| compound | space group | functional | modulus of elasticity in shear [GPa] |
|---|---|---|---|
| PtSnO4 | Cmmm | ML-DFT (r2SCAN) | 88 |